These notes report only estimates from a machine-learned model of what the named methods would give, not calculations or measurements. Some random noise has been added.

Evaluating the interstitial trapping energy (energy before capture minus energy after, neutral charge states throughout) for a single O interstitial added to the In4V complex in germanium with surrogate HSE06 gives about 2.5 eV.
Q: What is the surrogate HSE06 trapping energy (energy released when the neutral cluster binds one more neutral interstitial) for the complex formed when an interstitial Mo atom joins a monovacancy with three Be substituted in its first shell in Si? A: about 2.10 eV.
According to surrogate HSE06, the neutral-interstitial binding energy for the complex formed when an interstitial F atom joins a vacant site bordered by one Si in substitutional positions in Ge equals 2.8 eV.
Entry for a cluster of one B and one As substituted next to a vacancy in silicon (remark: all defects neutral): surrogate HSE06 total vacancy-dopant binding energy = 2.56 eV.
Our surrogate HSE06 estimate of the pairwise binding energy for a defect pair in Ge with In on a host lattice site next to an extra N atom between lattice sites (remark: all defects neutral) is 0.70 eV.
Within surrogate HSE06, the stepwise interstitial binding energy for an interstitial Ru atom added to a vacancy decorated with one Sn on adjacent substitutional sites in germanium (remark: all defects neutral) comes to 3.2 eV.
The short answer is that the surrogate HSE06 neutral-interstitial binding energy for the defect in Ge made by adding a single Fe interstitial to a monovacancy with two Zn substituted in its first shell is 2.2 eV.
For Fe at an interstitial site held at a vacancy with two Ga on neighbouring lattice sites in Si (remark: all defects neutral), the surrogate HSE06 stepwise interstitial binding energy is 2.7 eV.
For the complex formed when one Ni atom in an interstitial position joins the As2V complex in Ge (Fd-3m) (remark: all defects neutral), the interstitial trapping energy at the surrogate HSE06 level of theory is 3.26 eV.
Within the surrogate HSE06 approximation, the defect-defect binding energy for the 1NN complex of Au substituting for Ge with H substituting for Ge in SiGe (F-43m) (remark: all defects neutral) takes the value 0.9 eV.
Evaluating the pairwise binding energy for a single Co atom replacing Si and a single Li atom replacing Si on neighbouring sites in Si (Fd-3m) (remark: all defects neutral) with surrogate HSE06 gives 1.7 eV.
According to surrogate HSE06, the neutral-state binding energy for a defect pair in SiGe, ordered as zinc blende (the real alloy is random) with Y on the Si sublattice next to substitutional Pt on the Si site equals 1.0 eV.
